Machine-learning estimates, not calculations

Q: What does surrogate HSE give for interstitial H next to interstitial N in cubic Y2O3 (space group Ia-3) (remark: shallow levels aren't counted)?
A: The (2−/4−) level relative to the valence band maximum is 4.8 eV.

Q: What does ML-HSE give for N migration by the interstitial mechanism in SiO2 (space group P3221) (α-quartz, charge +1)?
A: The migration barrier is 1.58 eV.

Task: estimate the ML-r²SCAN result for migration of the W interstitial in tetragonal zirconium(IV) oxide (q = +4).
Answer: migration barrier 2.31 eV

Q: What does ML-HSE give for a C_Ga-Mo_Ga pair in monoclinic gallium sesquioxide?
A: The pairing energy (C_Ga (q = +1) + Mo_Ga (q = +1) ⇌ (C_Ga–Mo_Ga) (q = +2), energy released on pairing) is 0.19 eV.

Q: What does surrogate HSE give for a Lu_Hf-Se_O pair in m-hafnium(IV) oxide (remark: shallow levels aren't counted)?
A: The (5+/3+) level's depth below the conduction band minimum is 4.69 eV.

Q: What does estimated HSE give for a Te_S-V_Zn pair in zinc-blende ZnS?
A: The pairing energy (Te_S (q = +1) + V_Zn (q = 0) ⇌ (Te_S–V_Zn) (q = +1), energy released on pairing) is 2.17 eV.

Task: estimate the surrogate r²SCAN result for diffusion of Ni-site Fe via Ni vacancies in orthorhombic nickel monosilicide.
Answer: migration barrier 2.59 eV

Task: estimate the ML-predicted HSE result for a Re_Al-Te_N pair in AlN (aluminium nitride).
Answer: pairing energy (Re_Al (q = -1) + Te_N (q = +1) ⇌ (Re_Al–Te_N) (q = 0), energy released on pairing) 1.63 eV

Task: estimate the ML-estimated HSE result for a Cᵢ-Hᵢ pair in beta-trisilicon tetranitride (space group No. 176).
Answer: pairing energy (Fermi level in the middle of the gap, energy released on pairing) 2.13 eV

Q: What does surrogate HSE give for a Re_Sc-Sb_Sc pair in cubic scandium sesquioxide (space group No. 206) (remark: shallow levels aren't counted)?
A: The (0/2−) level's depth below the conduction band minimum is 0.79 eV.

Task: estimate the ML-predicted HSE result for an As_Si-Sc_C pair in zinc-blende carborundum (remark: shallow levels aren't counted).
Answer: (+/0) level's depth below the conduction band minimum 1.12 eV

Task: estimate the estimated HSE result for an As_Te-Coᵢ pair in CdTe (cadmium(II) telluride).
Answer: pairing energy (As_Te (q = -1) + Coᵢ (q = +1) ⇌ (As_Te–Coᵢ) (q = 0), energy released on pairing) 0.57 eV

Task: estimate the ML-HSE result for a Mg_B-Liᵢ pair in h-boron nitride (space group No. 194).
Answer: pairing energy (neutral pair from neutral constituents, energy released on pairing) 5.51 eV

Q: What does ML-predicted HSE give for a Mg_Al-Sb_Al pair in alpha-aluminum(III) oxide (space group No. 167) (remark: shallow levels aren't counted)?
A: The (−/3−) level relative to the valence band maximum is 7.33 eV.

Task: estimate the surrogate r²SCAN result for migration of the Ge interstitial in tetragonal tin(II) oxide (q = 0).
Answer: migration barrier 0.84 eV

Task: estimate the surrogate HSE result for migration of the Mn interstitial in ZnO (zinc monoxide) (q = +1).
Answer: migration barrier 0.74 eV

Q: What does estimated HSE give for a Clᵢ-Feᵢ pair in Si (elemental silicon) (remark: shallow levels aren't counted)?
A: The (+/0) level relative to the valence band maximum is 0.98 eV.

Q: What does ML-predicted HSE give for a Ga_Si-Mn_Ge pair in zinc-blende Si₀.₅Ge₀.₅ (ordered alloy phase)?
A: The pairing energy (Ga_Si (q = -1) + Mn_Ge (q = 0) ⇌ (Ga_Si–Mn_Ge) (q = -1), energy released on pairing) is 0.23 eV.

Q: What does ML-estimated HSE give for an I_O-Naᵢ pair in sinoite (disilicon dinitride oxide)?
A: The pairing energy (I_O (q = -1) + Naᵢ (q = +1) ⇌ (I_O–Naᵢ) (q = 0), energy released on pairing) is 1.53 eV.

Task: estimate the ML-HSE result for Se on S's site next to interstitial Mn in 2H-MoS2 (space group P63/mmc) (remark: shallow levels aren't counted).
Answer: (2+/+) level relative to the valence band maximum 0.79 eV

Task: estimate the estimated HSE result for a K_Be-Se_O pair in wurtzite beryllium monoxide (remark: shallow levels aren't counted).
Answer: (−/3−) level relative to the valence band maximum 9.34 eV

Q: What does ML-estimated HSE give for a S_O-Sn_In pair in bixbyite diindium trioxide (space group No. 206)?
A: The pairing energy (neutral pair from neutral constituents, energy released on pairing) is -0.02 eV.

Q: What does ML-predicted HSE give for a S_O-Mnᵢ pair in quartz-type germanium(IV) oxide (remark: shallow levels aren't counted)?
A: The (2+/+) level's depth below the conduction band minimum is 2.74 eV.

Q: What does estimated HSE give for a Ge_Zr-V_Zr pair in ordered Hf₀.₅Zr₀.₅O₂ (space group No. 7) (ordered alloy phase)?
A: The pairing energy (Ge_Zr (q = 0) + V_Zr (q = -4) ⇌ (Ge_Zr–V_Zr) (q = -4), energy released on pairing) is 0.69 eV.